# A fitted model's guesses (not calculations)

Calculations on a (112)-oriented surface of GeCoSe2 (P-4m2) with ML-r2SCAN+rVV10 yield an estimated surface band gap of 0.23 eV.